ML estimates for real and hypothetical materials

[ML-r2SCAN+rVV10] PrCd(110) grown on Lu₂SiO₅(111̄) (remark: this method failed a lab check): work of separation = 1.39 J/m²
[ML-r2SCAN+rVV10] BiOF(001) grown on Nb₃Si₂(100) (remark: this method failed a lab check): work of separation = 1.49 J/m²
[ML-r2SCAN+rVV10] TiO₂(101) (I4₁/amd) grown on Ge(110) (remark: this method failed a lab check): work of separation = 0.77 J/m²
[ML-r2SCAN+rVV10] Sn(101) grown on Mg₃NF₃(100), coincidence cell 2 (remark: this method failed a lab check): work of separation = 0.60 J/m²
[ML-r2SCAN+rVV10] Im-3m Na(110) on I41/amd YSi2(103) (remark: this method failed a lab check): work of separation = 0.93 J/m²
[ML-r2SCAN+rVV10] rhombohedral Al₂O₃(0001) grown on BeS(100), coincidence cell 3 (remark: this method failed a lab check): work of separation = 1.90 J/m²
[ML-r2SCAN+rVV10] MgO(100) grown on W₅Si₃(110), coincidence cell 4 (remark: this method failed a lab check): work of separation = 1.17 J/m²
[ML-r2SCAN+rVV10] AgBr(100) grown on Ba₃P₂O₈(0001), coincidence cell 2 (remark: this method failed a lab check): work of separation = 0.39 J/m²
[ML-r2SCAN+rVV10] P-3m1 SrMg2N2(0001) on Pm-3m Pd3Sn(111) (remark: this method failed a lab check): work of separation = 1.56 J/m²
[ML-r2SCAN+rVV10] Mg(0001) grown on Si₂N₂O(100), coincidence cell 2 (remark: this method failed a lab check): work of separation = 2.71 J/m²
[ML-r2SCAN+rVV10] YAg(110) grown on In₄Se₃(100) (remark: this method failed a lab check): work of separation = 1.88 J/m²
[ML-r2SCAN+rVV10] Ar(100) grown on LiBr(110) (remark: this method failed a lab check): work of separation = 0.12 J/m²